Output of a DFT surrogate for materials that may not exist (not simulated directly).

* amorphous Si54Ta46 oxide: ML-r²SCAN (remark: a learned potential made the glass) estimated bandgap energy with band tails included 4.02 eV
* Au2RbSi2(100) surface (space group P4/mmm, no. 123): ML-r2SCAN+rVV10 E_vac − E_F 3.51 eV
* HfSbSeSi4TiZr(001) surface (space group Pmm2, no. 25): ML-r2SCAN+rVV10 specific surface energy 0.34 J/m²
* CoNi6Pt5 (space group Immm, no. 71): ML-r²SCAN formation enthalpy -0.10 eV per atom
* film of RuAl(110) on Li2O(111) (antifluorite structure): ML-r2SCAN+rVV10 with HSE06 band edges Φ_Bn 4.70 eV
* B3H4O8Rb3 (space group Cc, no. 9): ML-r²SCAN electron effective mass 0.54 m₀
* film of Pt3Sn(111) on ZnTiO3(10−14) (ilmenite structure): ML-r2SCAN+rVV10 with HSE06 band edges Φ_Bn 1.74 eV
* NaZnAl (space group Pnma): ML-r²SCAN unscreened plasma frequency 4.22 eV
* YPt2 contact on AlAs(001): ML-r2SCAN with HSE06 band edges (remark: this method failed a lab check) Φ_Bn 0.64 eV
* Hf3Mg2O8(110) surface (space group C2/m, no. 12), from the bulk band edges: ML-r²SCAN IP 7.22 eV
* Nb, dilute-limit Ru incorporation: ML-r²SCAN solution enthalpy referenced to the pure solute element -1.14 eV
* a-ZrO2/crystalline VW interface: ML-r²SCAN (remark: a learned potential made the glass; this method failed a lab check) metal gate effective work function 3.83 eV